Estimated by a model fitted to DFT

Ta₃Al₂C (100)/Ag₂BaSnS₄ (001) junction
functional: ML-estimated r2SCAN+rVV10
remark: this method failed a lab check: work of separation
work of interfacial separation: 2.4 J m⁻²

Ru₄Si₃ (001)/AgTcO₄ (001) junction
functional: ML-estimated r2SCAN+rVV10
remark: this method failed a lab check: work of separation
work of interfacial separation: 1.65 J m⁻²